Surrogate-model predictions

| Crystal | Theory | Remark | Work of separation W_sep [J/m2] |
|---|---|---|---|
| Hf(0001) on TiSi2(001) (C54 structure) | ML-r2SCAN+rVV10 | this method has passed no lab check, and failed one on pairs that react | 3.93 |
| V(110) on a ZrSi(111) substrate | ML-r2SCAN+rVV10 | this method has passed no lab check, and failed one on pairs that react | 3.89 |
| MoO2(001) (P4_2/mnm) on Ti2InN(0001) (P6_3/mmc) | ML-r2SCAN+rVV10 | - | 4.03 |
| TaN(10-10) (P-62m) on BeO(10-10) (P6_3mc) | ML-r2SCAN+rVV10 | this method failed a lab check: work of separation | 1.5 |
| V6Si5(110) (Ibam) on HfH2(101) (I4/mmm) | ML-r2SCAN+rVV10 | - | 2.94 |
| Pm-3m FeNi3(110) on R-3c Al2O3(01-12) | ML-r2SCAN+rVV10 | this method failed a lab check: work of separation | 1.71 |
| BaH2(001) (Pnma) on LaOCl(001) (P4/nmm) | ML-r2SCAN+rVV10 | - | 0.27 |
| Mo2GaC(10-12) (P6_3/mmc) on HfSiO4(110) (I4_1/amd) | ML-r2SCAN+rVV10 | this method failed a lab check: work of separation | 1.02 |